Machine-learning estimates, not calculations

Task: estimate the ML-predicted DFT-HSE06 result for Ag on Hf's site next to In on Hf's site in monoclinic HfO2 (P21/c) (remark: shallow levels aren't counted).
Answer: transition level ε(2-/3-) measured down from the CBM 3.58 eV

Q: What does ML-estimated DFT-HSE06 give for C hopping between interstitial positions in θ-Al₂O₃ (charge state 0)?
A: The migration barrier is 1.69 eV.

Q: What does ML-estimated DFT-HSE06 give for a Ti_{Si}-Cᵢ pair in 4H-SiC (P6₃mc, no. 186)?
A: The pair binding energy (Ti_{Si}⁰ + Cᵢ²⁻ → (Ti_{Si}–Cᵢ)²⁻, > 0 is attractive) is 1.52 eV.

Task: estimate the surrogate DFT-HSE06 result for interstitial Si next to interstitial Si in diamond cubic Si (Fd-3m) (remark: shallow levels aren't counted).
Answer: transition level ε(+/0) measured down from the CBM 0.77 eV